Surrogate-model predictions for materials that may not exist:

Y2ThCo in Pnma, (201) surface | an ML model of the study of adsorption in HSE06 (starting from r²SCAN's structures) | H adsorption energy (HSE06) -1.1 eV
Sr0.5Ba0.5TiO3/YInO3 heterojunction (substrate: KTaO3(001)) | an ML model of a dielectric-dependent hybrid+SOC (remark: this method failed a lab check) | valence band offset E_v(Ba0.5Sr0.5TiO3) − E_v(YInO3) 0.2 eV
Bi2ScIrO8 in R3 | ML-r2SCAN (remark: without LO-TO splitting) | top zone-centre optical mode 669 cm^-1
Y4Sc6Pb6Se13 in P-3 | ML-r²SCAN+rVV10 | bulk modulus 52 GPa